Estimated by a model fitted to DFT

monoclinic zirconia in No. 14, zirconium-site scandium next to interstitial nickel by ML-HSE06 → binding energy (positive if they attract) (Sc_Zr(-1) + Ni_i(+3) → Sc_Zr–Ni_i(+2)) 1.05 eV
rutile tin dioxide, tin-site gallium next to tin-site titanium by ML-predicted HSE06 → binding energy (positive if they attract) (Ga_Sn(-1) + Ti_Sn(0) → Ga_Sn–Ti_Sn(-1)) 0.08 eV
InGaZnO4 in P2/m, Mg on Ga's site next to Sn on In's site, an ordered alloy by estimated HSE06 → binding energy (positive if they attract) (Mg_Ga(0) + Sn_In(+1) → Mg_Ga–Sn_In(+1)) 0.04 eV
silicon, substitutional cobalt dopant next to interstitial iron by estimated HSE06 → binding energy (positive if they attract) (between neutral defects) 0.87 eV
bixbyite indium oxide in No. 206, oxygen-site phosphorus next to interstitial cobalt by estimated HSE06 → binding energy (positive if they attract) (P_O(0) + Co_i(+1) → P_O–Co_i(+1)) 1.07 eV
monoclinic HZO in No. 7, zirconium-site lutetium next to hafnium-site titanium, an ordered alloy by ML-estimated HSE06 → binding energy (positive if they attract) (Fermi level at the conduction band's bottom) -0.26 eV
wurtzite GaN in P63mc, Ge on Ga's site next to Se on N's site by ML-predicted HSE06 → binding energy (positive if they attract) (between neutral defects) -0.7 eV
zinc-blende silicon carbide, carbon-site bismuth next to carbon-site nitrogen by estimated HSE06 → binding energy (positive if they attract) (between neutral defects) 0.44 eV
polar orthorhombic hafnium oxide in No. 29, oxygen-site carbon next to oxygen-site sulfur by estimated HSE06 → binding energy (positive if they attract) (C_O(0) + S_O(0) → C_O–S_O(0)) 1.59 eV
c-boron nitride, boron-site silver next to interstitial fluorine by surrogate HSE06 → binding energy (positive if they attract) (between neutral defects) 2.06 eV
alpha-alumina in No. 167, aluminum-site germanium next to aluminum-site tin by estimated HSE06 → binding energy (positive if they attract) (Ge_Al(-1) + Sn_Al(-1) → Ge_Al–Sn_Al(-2)) 0.09 eV
wurtzite AlN in P63mc, Ni on Al's site next to interstitial Li by estimated HSE06 → binding energy (positive if they attract) (Ni_Al(-2) + Li_i(+1) → Ni_Al–Li_i(-1)) 1.8 eV
α-quartz SiO2 in P3221, As on Si's site next to Hf on Si's site by ML-HSE06 → binding energy (positive if they attract) (Fermi level at the valence band's top) 0.26 eV
beta-gallium oxide in No. 12, gallium-site phosphorus next to interstitial cobalt by ML-estimated HSE06 → binding energy (positive if they attract) (P_Ga(0) + Co_i(+1) → P_Ga–Co_i(+1)) 0.6 eV
β-silicon nitride in No. 176, nitrogen-site iodine next to silicon-site strontium by ML-predicted HSE06 → binding energy (positive if they attract) (between neutral defects) 6.7 eV
zinc oxide, zinc-site gallium next to interstitial copper by estimated HSE06 → binding energy (positive if they attract) (Fermi level at the valence band's top) -1.12 eV
cubic yttrium oxide in No. 206, oxygen-site fluorine next to yttrium-site iron by ML-predicted HSE06 → binding energy (positive if they attract) (F_O(+1) + Fe_Y(+1) → F_O–Fe_Y(+2)) 0.04 eV
2H-tungsten diselenide, tungsten-site aluminum next to interstitial hydrogen by surrogate HSE06 → binding energy (positive if they attract) (Al_W(-2) + H_i(+1) → Al_W–H_i(-1)) 1.13 eV
hexagonal La2O3 in P-3m1, Ta on La's site next to interstitial Co by ML-HSE06 → binding energy (positive if they attract) (between neutral defects) 0.8 eV
anatase titanium dioxide, titanium-site aluminum next to interstitial potassium by surrogate HSE06 → binding energy (positive if they attract) (between neutral defects) 3.22 eV
α-beryllium oxide, beryllium interstitial next to interstitial nickel by ML-predicted HSE06 → binding energy (positive if they attract) (between neutral defects) 1.51 eV
rhombohedral lanthanum aluminate in No. 167, lanthanum-site calcium next to interstitial cobalt by ML-estimated HSE06 → binding energy (positive if they attract) (Fermi level at the conduction band's bottom) 0.15 eV